# Learned estimates of DFT results for materials that may not exist (not simulated directly)

Compound; Symmetry; Case; Method; Result
Zr2P5; Pnma; (001) slab; ML-r2SCAN; mean tensile surface stress (τ11 + τ22)/2 1.4 N/m
ScLiSrSe3; C2/m; -; ML-r2SCAN; predicted ∂Eg/∂(ln V) 2.4 eV
GaRuZrAs; P4/nmm; -; ML-r2SCAN; minimum Drude plasma frequency over polarization directions 3.0 eV
KBiS2; Pm; -; ML-r2SCAN; predicted min. direct gap (incl. SOC) 1.2 eV
CuRh2Sb6; P-31m; -; ML-r2SCAN; fraction of daylight transmitted by a 10-nm-thick film 13 %
Hf4GePN2; P-6m2; -; ML-r2SCAN; bulk modulus B 188 GPa
Zn7Cu2Ca3; R-3m; -; ML-r2SCAN; resistivity–mean free path product (ρλ) 13 ×10⁻¹⁶ Ω m²
Nb3CN2; Immm; -; ML-r2SCAN; bulk modulus B 310 GPa
CuY2RbTe4; Cmcm; -; ML-r2SCAN; electron effective mass for density of states calculations 0.9 m_e
P21/c SrNb2O6(010) with a F-43m CdSe(110) overlayer; -; -; ML-r2SCAN+rVV10; shortest nearest-neighbor distance across the interface 2.3 angstrom
Dy2SiO4Se; Pbcm; -; ML-r2SCAN+U; vibrational free energy at 298 K 35 meV atom⁻¹
NaBe13; Fm-3c; -; ML-r2SCAN; ρ_calc 2.0 g/cm³